1. SrTh2BeGaSi3(10-1) slab [#6]: ML-r2SCAN+rVV10 electron work function 3.3 eV